# Values estimated by a neural network for materials that may not exist (not first-principles results)

When a-Ge<sub>16</sub>Si<sub>36</sub>Sb<sub>25</sub>Te<sub>23</sub> is calculated with ML-hybrid DFT (HSE06) (remark: a learned potential made the glass), the predicted E<sub>g</sub> excluding tail states is 1.39 eV.
We ran ML-DFT (r2SCAN) on amorphous Al78Sb16Mg6 oxide (remark: a learned potential made the glass) and found that its predicted electronic band gap taking tail states into account is 3.40 eV.
When amorphous 30.9Y<sub>2</sub>O<sub>3</sub>·52.9SiO<sub>2</sub>·16.2Al<sub>2</sub>O<sub>3</sub> is calculated with ML-hybrid DFT (HSE06) (remark: a learned potential made the glass), the predicted electronic band gap taking tail states into account is 5.60 eV.
We ran ML-hybrid DFT (HSE06) on amorphous 54.5MgO·21.2Al<sub>2</sub>O<sub>3</sub>·13.3SiO<sub>2</sub>·10.9TiO<sub>2</sub> (remark: a learned potential made the glass) and found that its predicted electronic band gap taking tail states into account is 4.73 eV.